Output of a DFT surrogate for materials that may not exist (not calculations):

1. Y3Zr2Ge4 (space group C2/m, monoclinic): ML-DFT-r2SCAN reflectance (450 nm) 44 %
2. Sr21Ca3Ti2BiIr14Pb7 (space group P4mm, tetragonal): ML-DFT-r2SCAN transverse sound speed 1.8 km/s
3. Hf6O (space group P-31m): ML-DFT-r2SCAN interband ε2 (0.75 eV) 34
4. Sr3Ca2O5 (space group P-3m1, trigonal): ML-DFT-r2SCAN estimated least direct gap slope with log volume 0.3 eV
5. TaTiMn2Ge8 (space group I-42m): ML-r²SCAN+rVV10 permittivity at 633 nm (ε2) 30
6. GdAs5 (space group P2_1/m, monoclinic), absolute temperature 300 K: ML-DFT-r2SCAN median speed (heat carriers) 2.0 km/s
7. CsRb(ClO3)2 (space group Pm, monoclinic): ML-r²SCAN shifted to the HSE06 gap Abbe number 57
8. Sr2Ca2NdGdNb2O12 (space group C2/m, monoclinic), absolute temperature 300 K: ML-r²SCAN+U isochoric heat capacity 2.4 MJ/(m³ K)
9. Al4Cu3Pt2 (space group Immm): ML-DFT-r2SCAN absorption of a small sphere in water (700 to 1350 nm) 4.5 μm²/μm³
10. YIn2GaCu10 (space group P4/mmm, tetragonal): ML-DFT-r2SCAN elastic constant (C11) 179 GPa
11. Ba2ZnSb2 (011) [Ibam] deposited on K3OI (100) [Pm-3m]: ML-r²SCAN+rVV10 with HSE06 band edges conduction offset (film less substrate) 0.0 eV
12. Rb2Hf3OF12 (space group R-3m), at 300 K: ML-DFT-r2SCAN lattice thermal diffusivity 0.6 mm²/s